Machine-learning estimates, not calculations

wurtzite gallium nitride (P6_3mc), migration of the P_Ga–V_Ga pair, 1- charge state; ML-estimated r²SCAN; migration barrier 3.64 eV
ferroelectric orthorhombic hafnium oxide, Sc on the Hf site next to Lu on the Hf site; ML-HSE06; E_bind (Fermi level at the host's own trapped hole's level, positive = bound) 0.82 eV
diamond cubic Si (Fd-3m), Ag on Si's site next to interstitial Co; surrogate HSE06; E_bind ((Ag_Si-Co_i)⁰ from Ag_Si⁻ + Co_i⁺, positive = bound) 1.1 eV
zinc-blende SiGe (F-43m), interstitial Li next to Sb on the Si site, chemically ordered alloy; surrogate HSE06; E_bind ((Sb_Si-Li_i)⁰ from Sb_Si⁺ + Li_i⁺ + 2 e⁻, positive = bound) 0.11 eV